A fitted model's guesses:

With ML-r²SCAN, we obtain for Ca6La4Ta3Ir2O24 (Pc, monoclinic) an electronic permittivity of 5.6.

Calculations on K6CoSe4 (P63mc) with ML-HSE yield an electronic permittivity of 3.6.

Calculations on LaAsSeS2 (P2_1, monoclinic) with ML-r²SCAN yield an electronic permittivity by r2SCAN of 8.

Calculations on Ca9Al2In2Si3O12F14 (Pnma) with ML-HSE yield an electronic permittivity of 2.7.